Estimated by a model fitted to DFT

1. zirconium trialuminide (001) grown on cadmium tin phosphide (100): surrogate r2SCAN+rVV10 (remark: this method failed a lab check: work of separation) ideal work of separation (W$_{sep}$) 1.75 J/m2
2. PrPt$_2$ (100) grown on PrHg (100): surrogate r2SCAN+rVV10 ideal work of separation (W$_{sep}$) 3.26 J/m2